{"formula": "In0.5Al0.5As/Al0.4375Ga0.5625As0.125Sb0.875 on InP(110)", "xc": "ML-HSE06 with spin–orbit coupling", "remark": "this method failed a lab check", "ΔEc (Al0.4375Ga0.5625As0.125Sb0.875 relative to In0.5Al0.5As) [eV]": 0.3}
{"formula": "Ni4Al6O12Se", "sg": "I-43m", "xc": "ML-r2SCAN", "estimated E_gap [eV]": 2.1}
{"formula": "amorphous In74Zr12Co8Al6 oxynitride with 45% N", "xc": "ML-r²SCAN with HSE06's shift", "remark": "a learned potential made the glass; this method failed a lab check", "estimated optical band gap Eg from the Tauc plot [eV]": 2.0}
{"formula": "Te3P4Pt9C6", "sg": "Pc", "xc": "ML-r2SCAN", "mean linear CTE at room temperature [10⁻⁶/K]": 5}